Surrogate-model predictions

3C-carborundum, interstitial cobalt atom next to chromium incorporated on the carbon sublattice by ML-HSE => pair binding energy (energy cost of separating the pair) for Cr_{C}[0] + Co_{i}[1+] -> (Cr_{C}-Co_{i})[1+] 0.56 eV